Machine-learning estimates for possibly hypothetical materials

At the ML-r²SCAN level, a dilute Ru dopant in germanium (space group #141) shows a heat of solution from its element of 0.39 eV.
According to ML-r²SCAN+rVV10 with HSE06 band edges, Bi (0001) on SiO2 (001) (α-cristobalite structure) has an electron barrier of 3.04 eV.